Machine-learning estimates, not calculations

crystal; theory; remark; work of separation W_sep [J/m²]
P4₂/mnm IrO₂ (110) with a Fm3̄m CoSi₂ (111) overlayer; estimated r²SCAN+rVV10; -; 3.2
Cmcm HfTe₅ (021) with a Cmcm ScGe (001) overlayer; estimated r²SCAN+rVV10; -; 1.3
Pnma GeSe (100) with a P6₃/mmc NiAs (101̄1) overlayer; estimated r²SCAN+rVV10; this method failed a lab check: work of separation; 1.1
Ag(001) on Si2N2O(110) (sinoite structure); estimated r²SCAN+rVV10; this method failed its lab check; 1.2
Li (110)/Sr-terminated orthorhombic perovskite-structured SrHfO₃ (101) interface; estimated r²SCAN+rVV10; this method failed a lab check: a work of adhesion's change between two substrates; 0.9
P-4m2 Ga2AsP(100) [zincblende (110)] on P-3m1 Ac2O3(0001); estimated r²SCAN+rVV10; -; 1
P6₃/mmc TaS₂ (0001) with a Fm3̄m Co₂FeAl (111) overlayer; estimated r²SCAN+rVV10; -; 1.9
P1̄ Mg₂V₂O₇ (001) with a P3̄m1 Ti₂O (011̄1) overlayer; estimated r²SCAN+rVV10; this method failed a lab check: work of separation; 2.4